# Machine-learning estimates for real and hypothetical materials (not calculations)

Na10Se4S (space group I4/m) was studied in ML-r2SCAN+rVV10, where its predicted band gap equals 2.67 eV.
Hf0.44Si0.36Zr0.2O2 glass was studied in ML-r2SCAN with HSE06's shift (remark: a learned potential made the glass; this method failed a lab check), where its predicted Tauc gap equals 5.59 eV.
La2Ta3Si4 (space group Pnma) was studied in ML-r²SCAN, where its formation energy equals -0.66 eV per atom.
Within ML-r²SCAN, the diamond (111)/Ru interface is found to have an interface energy of 3.90 J/m².
In2Ta3HSe6 (space group P63/mcm) was studied in ML-r²SCAN, where its plasma frequency equals 2.18 eV.
RbC6HO4Li2·2H2O (space group P21/c) was studied in ML-r2SCAN+rVV10, where its formation energy equals -1.05 eV per atom.
Within ML-r2SCAN with HSE06's shift, SiCaOxNy glass (Si:Ca = 76:24, O:N = 83:17) (remark: a learned potential made the glass; this method failed a lab check) is found to have a predicted Tauc gap of 5.84 eV.
Within ML-r²SCAN, Sr4PdSn2 (space group R-3m) is found to have a bulk modulus of 30.9 GPa.
Within ML-r²SCAN, a (2-1-11)-oriented surface of Mg11B2As3N4 (space group P-31m) is found to have a surface energy of 0.82 J/m².
Within ML-r2SCAN with HSE06's shift, B0.43Hf0.38Y0.19O1.69 glass (remark: a learned potential made the glass; this method failed a lab check) is found to have a predicted Tauc gap of 5.97 eV.
the a-SiO2/a-HfO2 heterostructure with a ternary oxide interlayer of 75 cation% Li and 25 cation% Ge was studied in ML-r²SCAN (remark: a learned potential made the glass; this method failed a lab check; the HfO2 is largely crystalline), where its threshold shift equals -0.713 V.
Within an ML model of the study of a defect (r2SCAN, against HSE06's band edges), interstitial Zn in Ca6Sn2O (space group Fm-3m) (remark: further charges may be stable) is found to have a defect's formation energy in mid-gap, under the growth that favours it of 2.59 eV.
Within ML-r²SCAN, a (111)-oriented surface of ScAg2Cd (space group Fm-3m) is found to have a surface energy of 1.27 J/m².
SrMgPt (space group Pnma) was studied in ML-r²SCAN (remark: without LO-TO splitting), where its highest zone-center phonon equals 239 cm⁻¹.
Within ML-r²SCAN, PdAl4 (space group I4/m) is found to have a bulk modulus of 113 GPa.
LaFeMoO6 (space group P-31c) (at 300 K) was studied in ML-r²SCAN, where its isotopically pure lattice thermal conductivity equals 2.43 W/(m K).
Within ML-r2SCAN with HSE06 band edges, a lithium atom occupying a calcium lattice site in CaGaO(BO3) (space group Ccc2) (in the growth that favours it most) (remark: further charges may be stable) is found to have a formation energy with Fermi level in mid gap of 1.43 eV.
Within ML-r²SCAN, a neutral tellurium-site vacancy in BaCr2Te4 (space group P2/c) (Te-rich) is found to have a formation energy of 2.05 eV.
the junction between β-(AlxGa1−x)2O3 (x = 0.625) and β-AlxIn1−xGaO3 (x = 0.75), coherently strained to (−201)-oriented β-Al0.75Ga1.25O3 was studied in an ML model of a dielectric-dependent hybrid + SOC (remark: this method failed a lab check), where its electron barrier from the first layer into the second equals -0.58 eV.
Within an ML model of a dielectric-dependent hybrid + SOC, the junction between KTaxNb1−xO3 (x = 0.75) and LaxY1−xScO3 (x = 0.5), coherently strained to (001)-oriented PrScO3 (remark: this method failed a lab check) is found to have a hole barrier from the first layer into the second of 0.11 eV.
Within ML-r²SCAN, Mg12Zr3Sb8N4 (space group P-1) is found to have a phonon-limited resistivity at 300 K of 86 μΩ cm.
Within ML-r²SCAN, a-HfO2 covered by Pt3Cu (remark: a learned potential made the glass) is found to have a unrelaxed work of separation of 1.67 J/m².
Sn (100)/KBr (110) was studied in ML-r2SCAN+rVV10 with HSE06 band edges, where its electron barrier equals 2.52 eV.
Na3LaV2O8 (space group P-3m1) was studied in ML-r²SCAN, where its hole mass equals 4.4 m_e.
Within ML-HSE, CuGaTeSe (space group R3m) is found to have a predicted band gap of 0.06 eV.
Within ML-r²SCAN, one tin and one titanium atom with their lattice sites swapped in Ba2TiSn2O8 (space group P4bm) (charge: 0) is found to have an energy to exchange two nearby atoms of 0.10 eV.
AuIn2 (111)/1L ZrSe2 was studied in ML-r2SCAN+rVV10 with HSE06 band edges (remark: this method failed a lab check), where its electron barrier equals 0.24 eV.
HfCu2P2 (space group I4/mmm) was studied in ML-r²SCAN, where its predicted band gap equals 0.00 eV.
A (0001)-oriented surface of BiMnSeO6 (space group P312) was studied in ML-r2SCAN+U, where its ionization energy equals 4.80 eV.
the junction between In0.5Al0.0625Ga0.4375As and Al0.875Ga0.125As0.75Sb0.25, coherently strained to (001)-oriented In0.25Ga0.75As was studied in ML-HSE06 + SOC (remark: this method failed a lab check), where its hole barrier from the first layer into the second equals 0.17 eV.
Fe0.79Zr0.14N0.07 glass was studied in ML-r²SCAN (remark: a learned potential made the glass; the modulus is about 15% above a fully relaxed glass's), where its Young's modulus equals 129 GPa.
Pr3Ti3Pd2Se13 (space group R32) was studied in ML-HSE (remark: 4f levels left out), where its predicted band gap equals 0.00 eV.